melt-quenched amorphous AgInSe (atomic ratio Ag:In:Se = 42:33:25) | ML-r2SCAN+rVV10 (remark: a learned potential made the glass) | formation energy -0.15 eV/atom
melt-quenched amorphous Si–Zr–B–O (28 at.% Si, 3 at.% Zr, 2.7 at.% B and 66.2 at.% O) | ML-r2SCAN+rVV10 (remark: a learned potential made the glass) | formation energy -2.99 eV/atom
amorphous Hf50P29Ta21 oxide | ML-r2SCAN+rVV10 (remark: a learned potential made the glass) | formation energy -3.18 eV/atom
amorphous C78H7N5Si10 at 2.751 g/cm³ | ML-r2SCAN+rVV10 (remark: a learned potential made the glass) | formation energy 0.44 eV/atom
melt-quenched amorphous Al–La–O (32.8 at.% Al, 7.2 at.% La and 60 at.% O) | ML-r2SCAN+rVV10 (remark: a learned potential made the glass) | formation energy -3.35 eV/atom
amorphous Pb39Bi34Ti27 oxide | ML-r2SCAN+rVV10 (remark: a learned potential made the glass) | formation energy -1.95 eV/atom
a-WNiP (atomic ratio W:Ni:P = 44:36:20) | ML-r²SCAN (remark: a learned potential made the glass) | formation energy -0.03 eV/atom
melt-quenched amorphous Hf–Ti–Ta–O (16.92 at.% Hf, 15.26 at.% Ti, 1 at.% Ta and 66.83 at.% O) | ML-r2SCAN+rVV10 (remark: a learned potential made the glass) | formation energy -3.51 eV/atom
melt-quenched amorphous SiN:H (49 at.% Si, 18 at.% N and 33 at.% H, 2.139 g/cc) | ML-r2SCAN+rVV10 (remark: a learned potential made the glass) | formation energy -0.21 eV/atom
amorphous Sn43P42W15 oxide | ML-r2SCAN+rVV10 (remark: a learned potential made the glass) | formation energy -2.09 eV/atom
melt-quenched amorphous AlSbSe (atomic ratio Al:Sb:Se = 43:19:38) | ML-r2SCAN+rVV10 (remark: a learned potential made the glass) | formation energy -0.59 eV/atom
melt-quenched amorphous Hf–Zr–Al–O (24.8 at.% Hf, 5.1 at.% Zr, 4.1 at.% Al and 66 at.% O) | ML-r2SCAN+rVV10 (remark: a learned potential made the glass) | formation energy -3.67 eV/atom
amorphous Si63Al20B11La6 oxide | ML-r2SCAN+rVV10 (remark: a learned potential made the glass) | formation energy -3.01 eV/atom
melt-quenched amorphous Zn–Mg–Ge–Sn–O (27.1 at.% Zn, 10.6 at.% Mg, 6.4 at.% Ge, 1.8 at.% Sn and 54.1 at.% O) | ML-r2SCAN+rVV10 (remark: a learned potential made the glass) | formation energy -1.90 eV/atom
amorphous Zn61Ge17W16In6 oxide | ML-r2SCAN+rVV10 (remark: a learned potential made the glass) | formation energy -1.80 eV/atom
melt-quenched amorphous Hf–Zr–Y–O (18.7 at.% Hf, 10.9 at.% Zr, 4.4 at.% Y and 65.9 at.% O) | ML-r2SCAN+rVV10 (remark: a learned potential made the glass) | formation energy -3.74 eV/atom